Machine-learned estimates follow: all values approximate what the named method would give, and none is a calculation or measurement. Some random noise has been added.

For the Ta_i defect at the interface between ErSi and Ge(110) (remark: an idealized interface), ML-predicted r²SCAN gives the best-site segregation energy as about -3.00 eV.
Within ML-predicted r²SCAN, the interfacial segregation energy (energy at the preferred interface site, taking the semiconductor interior as zero) for one hafnium atom in an interstitial position at the Ge(111) face beneath a layer of Ta$_2$C (remark: an idealized interface) comes to -2.57 eV.
Here the dopant segregation energy (best interface site relative to the semiconductor interior, negative if the interface is preferred) for interstitial manganese located at the Si(111)/Mo (bcc) boundary (remark: an idealized interface) is given by ML-predicted r²SCAN as about -1.41 eV.
Estimated interfacial segregation energy for indium at a site normally held by Si at the ZrGe/Si(100) interface (remark: an idealized interface) (ML-predicted r²SCAN): -1.7 eV.
The interface segregation energy that ML-predicted r²SCAN assigns to a single aluminum atom replacing Si at the plane of contact between Cu and Si(110) (remark: an idealized interface) is about -1.1 eV.
Note on the aluminum-on-Si substitution located at the Si(110)/Zn boundary (remark: an idealized interface): interface segregation energy (lowest-energy interface site minus semiconductor bulk site) with ML-predicted r²SCAN is about -1.3 eV.
If you need the interfacial segregation energy for the Pt$_2$Sn$_3$/Si(111) heterointerface hosting an extra niobium atom between lattice sites (remark: an idealized interface), ML-predicted r²SCAN gives about -1.8 eV.
If ML-predicted r²SCAN is used for gallium substituting for Ge at the buried interface of NbB-covered Ge(111) (remark: an idealized interface), the resulting interface segregation energy (referenced to the dopant inside the semiconductor, negative if the best interface site attracts it) is -0.6 eV.
Note on Sc$_2$Pt on Si(111) with an interstitial silver atom at the interface (remark: an idealized interface): dopant segregation energy (best interface site relative to the semiconductor interior, negative if the interface is preferred) with ML-predicted r²SCAN is -1.3 eV.
When chromium at an interstitial site at the interface that Si(110) forms with Os (remark: an idealized interface) is treated with ML-predicted r²SCAN, the interface segregation energy (referenced to the dopant inside the semiconductor, negative if the best interface site attracts it) is -1.7 eV.
Note on a single manganese interstitial located at the Ge(100)/amorphous SiO$_2$ boundary (remark: an idealized interface; a learned potential made the glass): energy of segregation (dopant at the optimal interface site minus dopant in the semiconductor) with ML-predicted r²SCAN is -0.92 eV.
We consider silicon occupying one Ge site at the junction of FeGe and Ge(100) (remark: an idealized interface), for which the ML-predicted r²SCAN bulk-to-interface segregation energy is -0.8 eV.
According to ML-predicted r²SCAN, the segregation energy per dopant atom for Lu (hcp) on SiGe(110) with aluminum substituting for Si at the interface (remark: an idealized interface) equals about -0.9 eV.
We consider interstitial fluorine at the interface of Si$_3$Ge(001) with an overlayer of amorphous Al$_2$O$_3$ (remark: an idealized interface; a learned potential made the glass), for which the ML-predicted r²SCAN dopant segregation energy (best interface site relative to the semiconductor interior, negative if the interface is preferred) is -2.3 eV.
In ML-predicted r²SCAN, the segregation energy (best interface site versus semiconductor bulk, negative values favour pile-up) associated with the ZrGe (FeB type)/Ge(111) interface with arsenic occupying one Ge site (remark: an idealized interface) is -1.5 eV.
System: tin on the Si sublattice placed at the Ni$_3$Sb-on-Si(100) interface (remark: an idealized interface); functional: ML-predicted r²SCAN; segregation energy (final minus initial energy as the dopant leaves the semiconductor interior for the best interface site): -0.39 eV.
